ML estimates for materials that may not exist (not first-principles results)

According to ML-r²SCAN, a (11-24)-oriented surface of AuN2PTi4 [P-6m2, No. 187] has a WF of 3.68 eV.